Machine-learning estimates, not calculations

estimated HSE06 hybrid DFT predicts that H_C-S_C in 4H-silicon carbide (remark: shallow levels aren't counted) has a transition level above valence band (+1/0) of 1.91 eV.
estimated HSE06 hybrid DFT gives K_Sn-Zn_Sn in romarchite (tin monoxide) a binding energy (positive if they attract) (K_Sn(-1) + Zn_Sn(0) + h⁺ → K_Sn–Zn_Sn(0)) of 0.41 eV.
ML-predicted HSE06 hybrid DFT gives Au on Si's site next to interstitial F in zinc-blende SiGe [F-43m] (an ordered alloy) (remark: shallow levels aren't counted) a transition level above valence band (+1/0) of 0.1 eV.
ML-HSE06 hybrid DFT predicts that Ga on Ge's site next to Nb on Ge's site in rutile GeO2 [P42/mnm] has a binding energy (positive if they attract) (between neutral defects) of 4.03 eV.